# Output of a DFT surrogate for possibly hypothetical materials

tetragonal W5Ga3 (space group I4/mcm) by ML-r2SCAN (remark: without LO-TO splitting) -> highest optical phonon frequency at Γ 304 cm-1
tetragonal LaCr7Si8Ge2Rh15 (space group P-4m2) by ML-r2SCAN (remark: without LO-TO splitting) -> highest optical phonon frequency at Γ 377 cm-1
triclinic Bi3Se2S4 (space group P1) by ML-r2SCAN+rVV10 (remark: without LO-TO splitting) -> highest optical phonon frequency at Γ 367 cm-1
rhombohedral LuAg3Se3 (space group R-3) by ML-r2SCAN (remark: without LO-TO splitting) -> highest optical phonon frequency at Γ 181 cm-1
trigonal Li2SrCoV2O8 (space group P-3) by ML-r2SCAN+U (remark: without LO-TO splitting) -> highest optical phonon frequency at Γ 916 cm-1
monoclinic Mn3Ti3Sn2O16 (space group Cm) by ML-r2SCAN+U (remark: without LO-TO splitting) -> highest optical phonon frequency at Γ 809 cm-1
Be15CoS16 (space group I-43m) by ML-r2SCAN+rVV10 (remark: without LO-TO splitting) -> highest optical phonon frequency at Γ 642 cm-1
tetragonal Tl2MoBrCl5 (space group I4mm) by ML-r2SCAN+U+rVV10 (remark: without LO-TO splitting) -> highest optical phonon frequency at Γ 347 cm-1
Zn2NiSiSe4 (space group Fmm2) by ML-r2SCAN (remark: without LO-TO splitting) -> highest optical phonon frequency at Γ 422 cm-1
orthorhombic NH4SCN (space group Fddd) by ML-r2SCAN (remark: without LO-TO splitting) -> highest optical phonon frequency at Γ 3675 cm-1
monoclinic AuGa5S8 (space group Cm) by ML-r2SCAN (remark: without LO-TO splitting) -> highest optical phonon frequency at Γ 411 cm-1
monoclinic La12Co5S (space group C2/m) by ML-r2SCAN+rVV10 (remark: without LO-TO splitting) -> highest optical phonon frequency at Γ 186 cm-1
Ba3SrRhO6 (space group R-3c) by ML-r2SCAN (remark: without LO-TO splitting) -> highest optical phonon frequency at Γ 542 cm-1
orthorhombic Mg3IrN3 (space group Cmcm) by ML-r2SCAN (remark: without LO-TO splitting) -> highest optical phonon frequency at Γ 791 cm-1
Mg3Zr2TiO9 (space group C2/c) by ML-r2SCAN (remark: without LO-TO splitting) -> highest optical phonon frequency at Γ 757 cm-1
monoclinic SnOS (space group Pm) by ML-r2SCAN+U (remark: without LO-TO splitting) -> highest optical phonon frequency at Γ 598 cm-1
monoclinic La2Sn2SiO9 (space group C2/m) by ML-r2SCAN (remark: without LO-TO splitting) -> highest optical phonon frequency at Γ 949 cm-1
monoclinic Sr5Cu30NiRhO24 (space group Pm) by ML-r2SCAN+U (remark: without LO-TO splitting) -> highest optical phonon frequency at Γ 677 cm-1
rhombohedral LaBiO3 (space group R3c) by ML-r2SCAN (remark: without LO-TO splitting) -> highest optical phonon frequency at Γ 573 cm-1
monoclinic NaVF4 (space group P21/c) by ML-r2SCAN+U (remark: without LO-TO splitting) -> highest optical phonon frequency at Γ 613 cm-1
cubic Li6CdO4 (space group Pm-3m) by ML-r2SCAN (remark: without LO-TO splitting) -> highest optical phonon frequency at Γ 617 cm-1
hexagonal Ba2Mg2(ThN2)N2 (space group P63/mmc) by ML-HSE06 (remark: without LO-TO splitting) -> highest optical phonon frequency at Γ 634 cm-1
orthorhombic Mg5As2OSe (space group Cmc21) by ML-r2SCAN+rVV10 (remark: without LO-TO splitting) -> highest optical phonon frequency at Γ 515 cm-1
tetragonal Na2BeSnS4 (space group I-4) by ML-r2SCAN+rVV10 (remark: without LO-TO splitting) -> highest optical phonon frequency at Γ 510 cm-1